Machine-learning estimates, not calculations

ML-predicted r2SCAN+rVV10 predicts that cubic SrTl(100) on tetragonal TiAl(110) has a work of separation of 2.18 J/m². ML-predicted r2SCAN+rVV10 gives Pnma SnSe(100) on P63/m PrBr3(10-10) a work of separation of 0.25 J/m². ML-predicted r2SCAN+rVV10 predicts that cubic Cu3Au(111) on hexagonal ThIr5(11-21) has a work of separation of 3.68 J/m². ML-predicted r2SCAN+rVV10 gives TaSi2(0001) covered by Sr(001) (remark: this method has passed no lab check, and failed one on pairs that react) a work of separation of 1.87 J/m². ML-predicted r2SCAN+rVV10 predicts that tetragonal NbIr(101) on trigonal Hf2N2S(0001) (remark: this method failed a lab check: work of separation) has a work of separation of 2.5 J/m². ML-predicted r2SCAN+rVV10 predicts that hexagonal Nb3Se4(10-10) on cubic Fe(111) has a work of separation of 2.33 J/m². ML-predicted r2SCAN+rVV10 gives tetragonal Bi2O2Te(103) on rhombohedral KErTe2(0001) a work of separation of 0.32 J/m². ML-predicted r2SCAN+rVV10 gives P63/mmc RhTe(10-11) on Pm-3m MgAu(100) a work of separation of 2.46 J/m².